Surrogate-model predictions

ML-predicted HSE06 gives the As_O-Cu_i pair in monoclinic HfO2 a binding energy of the pair in charge state +4 of -0.16 eV.
estimated HSE06 predicts that the B_C-Sb_Si complex in 4H-SiC (space group P63mc) has a binding energy (positive if they attract) (between neutral defects) of 3.57 eV.
ML-predicted HSE06 gives C on the O site beside Br substituting for O in hexagonal La2O3 (space group P-3m1) a fixed-charge binding energy (q = +3) of 0.36 eV.
ML-estimated HSE06 gives Sc on the Si sublattice next to one P atom in place of a host Si atom in α-quartz SiO2 a charge-neutral pair binding energy of 6.52 eV.
ML-HSE06 gives the La-on-In substitution paired with the B_In substitutional defect at nearest-neighbour distance in In0.5Ga0.5As, with In and Ga in alternate (001) planes (the real alloy is mostly random) a complex binding energy, B_In(0) + La_In(0) → B_In–La_In(0) of 0.24 eV.
ML-estimated HSE06 predicts that a complex of interstitial hydrogen and a nitrogen interstitial in cubic Y2O3 (space group Ia-3) has a binding energy (positive if they attract) (H_i(-1) + N_i(-1) → H_i–N_i(-2)) of 0.5 eV.
ML-HSE06 gives a complex of substitutional Se on the O sublattice and interstitial Li in bixbyite In2O3 a binding energy (positive if they attract) (Se_O(+6) + Li_i(+1) → Se_O–Li_i(+7)) of -1.56 eV.
surrogate HSE06 gives an extra, interstitial Ni atom beside the Al vacancy in θ-Al2O3 a binding energy (positive if they attract) (Fermi level at the valence band's top) of 2.3 eV.
ML-predicted HSE06 predicts that C on the O sublattice directly beside one Ge atom in place of a host Zr atom in Hf0.5Zr0.5O2 in hafnia's polar orthorhombic form, with Hf and Zr in alternate (001) planes has a fixed-charge binding energy (q = +6) of 1.43 eV.
ML-predicted HSE06 predicts that the first-neighbour pair formed by S occupying one O site and the H_i defect in monoclinic ZrO2 has a binding energy evaluated at the host's own trapped hole's level of -0.68 eV.
surrogate HSE06 predicts that Mn on Al's site next to interstitial N in wurtzite AlN (space group P63mc) has a binding energy associated with Mn_Al(-1) + N_i(0) → Mn_Al–N_i(-1) of 1.23 eV.
ML-predicted HSE06 gives Cd on In's site next to Zr on In's site in zinc-blende InP a neutral binding energy of 1.67 eV.
estimated HSE06 predicts that the Cd_Ga-Sr_Ga pair in wurtzite GaN has a binding energy at E_F = the conduction band's bottom of -0.48 eV.
estimated HSE06 gives the Ga-on-Si substitution and Ge on the Si sublattice on neighbouring sites in sinoite (Si2N2O) an association energy for Ga_Si(0) + Ge_Si(0) → Ga_Si–Ge_Si(0) of 0.09 eV.
ML-predicted HSE06 gives the 1NN complex of Zr on the Si sublattice with Ti substituting for Si in beta-Si3N4 (space group P63/m) a neutral binding energy of 0.09 eV.
ML-HSE06 gives a nearest-neighbor pair of lutetium replacing a tungsten atom and chlorine substituting for selenium in 2H-WSe2 (space group P63/mmc) a neutral binding energy of 2.15 eV.
ML-predicted HSE06 predicts that a single Mn atom replacing B and Sr on the B sublattice side by side in h-BN (space group P63/mmc) has a binding energy of the complex formed via Mn_B(-1) + Sr_B(-1) → Mn_B–Sr_B(-2) of -0.18 eV.
estimated HSE06 gives Fe on Si's site next to a vacancy of Si in diamond cubic Si a binding energy evaluated at mid-gap of 1.84 eV.
ML-predicted HSE06 gives a nearest-neighbor pair of Na in place of one Ga atom and a F atom occupying an As site in zinc-blende GaAs (space group F-43m) a charge-neutral pair binding energy of 3.67 eV.
ML-predicted HSE06 predicts that one Ga atom in an interstitial position as a nearest neighbour of the Li interstitial in β-Ga2O3 (space group C2/m) has a binding energy (positive if they attract) (Ga_i(+1) + Li_i(+1) → Ga_i–Li_i(+2)) of -0.13 eV.
estimated HSE06 predicts that a complex of Ag at a C site and Ge at a C site in C (space group Fd-3m) has a binding energy evaluated at mid-gap of 1.5 eV.
surrogate HSE06 gives Mo on the Cd sublattice paired with Cl on the Te sublattice at nearest-neighbour distance in zinc-blende CdTe a neutral-state association energy of 0.37 eV.
estimated HSE06 predicts that B on Be's site next to Mg on Be's site in wurtzite BeO (space group P63mc) has a Fermi-level-dependent binding energy at the valence band's top of -0.17 eV.
ML-predicted HSE06 predicts that a nearest-neighbor pair of a Na interstitial and a Ge atom occupying a Ga site in zinc-blende GaP has a binding energy for E_F pinned at the valence band's top of -0.38 eV.
estimated HSE06 predicts that the P_O substitutional defect with the Ga-on-Sn substitution as its nearest neighbour in rutile SnO2 (space group P42/mnm) has a binding energy when E_F lies at the conduction band's bottom of 0.11 eV.
surrogate HSE06 predicts that a single As atom replacing Ti as a nearest neighbour of the Mg-on-Ti substitution in antiferrodistortive SrTiO3 has a binding energy of the pair in charge state -3 of -0.04 eV.
ML-estimated HSE predicts that vanadium at an interstitial site next to a Sn substitutional in diamond-cubic germanium has a binding energy E_b (Sn_Ge (q = 0) + vanadium_i (q = +1) → (Sn_Ge–vanadium_i) (q = +1), energy cost of separating the pair) of 0.12 eV.
estimated HSE06 gives a nearest-neighbor pair of an yttrium atom occupying a zinc site and an Ag_Zn substitution in zinc-blende ZnS a binding energy evaluated at the conduction band's bottom of 0.2 eV.
ML-HSE06 predicts that I on O's site next to a vacancy of O in rhombohedral LaAlO3 has a binding energy (positive if they attract) (Fermi level at the conduction band's bottom) of 0.72 eV.
ML-HSE06 gives the Ag_Ge-C_O complex in rutile GeO2 a binding energy (positive if they attract) (Ag_Ge(-2) + C_O(+4) → Ag_Ge–C_O(+2)) of 5.39 eV.
ML-HSE06 predicts that W on Zn's site next to interstitial Cu in zinc-blende ZnSe has a reaction energy gain for W_Zn(+1) + Cu_i(+1) → W_Zn–Cu_i(+2) of -0.13 eV.
surrogate HSE06 predicts that F on O's site next to P on Sc's site in cubic Sc2O3 has an energy lowering upon pairing, F_O(+1) + P_Sc(-2) → F_O–P_Sc(-1) of 1.18 eV.